Calculated results with some random noise added

The Ba-on-Hf substitution paired with S at a site normally held by O at nearest-neighbour distance in monoclinic HfO2 was studied in approximate HSE06, where its energy lowering upon pairing, Ba_Hf(-2) + S_O(+2) → Ba_Hf–S_O(0) equals 2.16 eV.
C on Si's site next to a vacancy of Si in 3C-SiC was studied in approximate HSE06 (remark: C_Si–v_Si can rearrange into a lower defect; v_Si can rearrange into a lower defect), where its binding energy in the neutral charge state equals 0.09 eV.
Within approximate r2SCAN, interstitially diffusing In in the +3 charge state in GaN (wurtzite) (remark: In r2SCAN a form with the displaced host atom further from the guest, or the host further rearranged, lies up to 0.3 eV below the lowest compact form) is found to have a long-range migration barrier (within the (0 0 1) plane) of 1.02 eV.
The C-on-Al substitution directly beside Cl at a site normally held by O in α-Al2O3 was studied in approximate HSE06 (remark: C_Al–Cl_O can rearrange into a lower defect), where its binding energy of the complex formed via C_Al(-1) + Cl_O(+1) → C_Al–Cl_O(0) equals 1.71 eV.
The V_Si-Li_i complex in α-quartz SiO2 was studied in approximate HSE06 (remark: the atom fills the vacancy; v_Si–Li_i(-3) may not be converged), where its transition level above valence band (-2/-3) equals 4.61 eV.
Within approximate HSE06, interstitial O next to interstitial O in m-ZrO2 (remark: O_i–O_i(0) is lower with its parts further apart) is found to have an energy of the +1/0 transition above the valence band top of 1.04 eV.
Within approximate HSE06, one C atom in place of a host Si atom with the P_Si substitutional defect as its nearest neighbour in silicon is found to have an energy of the +1/0 transition above the valence band top of 0.5 eV.
Within approximate HSE06, a Ge_Al substitution next to a N interstitial in wurtzite AlN is found to have an energy lowering upon pairing, Ge_Al(+1) + N_i(+1) → Ge_Al–N_i(+2) of -1.2 eV.
Within approximate HSE06, a single F atom replacing O immediately neighbouring a single La vacancy in A-type La2O3 (remark: the host may rearrange around F_O–v_La(+1); F_O–v_La can rearrange into a lower defect; the host may rearrange around v_La(0)) is found to have a binding energy (positive if they attract) (F_O(+1) + v_La(0) → F_O–v_La(+1)) of -0.23 eV.
A nearest-neighbor pair of a V_Ge vacancy and Si substituting for Ge in alpha-quartz GeO2 (P3121) was studied in approximate HSE06 (remark: Si_Ge–v_Ge(0) has rearranged away from the named sites; the host may rearrange around Si_Ge–v_Ge(0); Si_Ge–v_Ge can rearrange into a lower defect; v_Ge can rearrange into a lower defect), where its binding energy (positive if they attract) (Fermi level at mid-gap) equals 0.26 eV.
Within approximate HSE06, a H_i interstitial next to an O interstitial in β-Ga2O3 is found to have a thermodynamic +1/-1 level above the valence band of 2.83 eV.
The B_Si-P_Ge pair in SiGe, ordered as zinc blende (the real alloy is random) was studied in approximate HSE06 (remark: B_Si–P_Ge(0) can rearrange into a lower defect; B_Si(-1) can rearrange into a lower defect), where its association energy for B_Si(-1) + P_Ge(+1) → B_Si–P_Ge(0) equals 0.42 eV.